Machine-learning estimates, not calculations

At the estimated r2SCAN+rVV10 level, Hf(0001) on top of NbC(110) (rock salt structure) (remark: this method has passed no lab check, and failed one on pairs that react) shows a work of separation of 4.96 J/m².

According to estimated r2SCAN+rVV10, orthorhombic CaAg(010)/tetragonal BaTiO₃(100) (remark: this method failed a lab check: work of separation) has a work of separation of 2.15 J/m².